Calculated results with some random noise added

Within approximate HSE06, the Mg_Hf substitutional defect and N occupying one O site side by side in monoclinic HfO2 (P21/c) is found to have a location of ε(0/-3) above the valence band edge of 2.71 eV. The C_N-O_N complex in bulk hexagonal BN was studied in approximate HSE06, where its transition level above valence band (+1/0) equals 1.32 eV. Within approximate HSE06, the Y_Hf-V_O pair in Hf0.5Zr0.5O2 in hafnia's polar orthorhombic form, with Hf and Zr in alternate (001) planes is found to have a ε(0/-1) − E_V of 4.64 eV. The N_O substitutional defect adjacent to a single Ti atom replacing Hf in hafnon, HfSiO4 was studied in approximate HSE06, where its +2/+1 ionization level above the VBM equals 1.15 eV. Within approximate HSE06, a N_O substitution in alpha-quartz SiO2 is found to have a transition level above valence band (0/-1) of 3.84 eV. The first-neighbour pair formed by Mg substituting for Si and Mg occupying one Si site in β-Si3N4 (P63/m) was studied in approximate HSE06 (remark: the host may rearrange around Mg_Si–Mg_Si(0); the host may rearrange around Mg_Si–Mg_Si(-1)), where its ε(0/-1) − E_V equals 1.36 eV. Interstitial H as a nearest neighbour of Ca occupying one Al site in alpha-Al2O3 (R-3c) was studied in approximate HSE06, where its 0/-2 level relative to the VBM equals 6.33 eV. Within approximate HSE06, the nearest-neighbour pair of a vacancy left by a missing N atom and Fe substituting for Ga in wurtzite GaN is found to have a location of ε(+1/0) above the valence band edge of 1.84 eV. Within approximate HSE06, Y on Al's site next to a vacancy of Al in wurtzite AlN (P63mc) (remark: Y_Al–v_Al can rearrange into a lower defect) is found to have a -2/-3 ionization level above the VBM of 2.88 eV.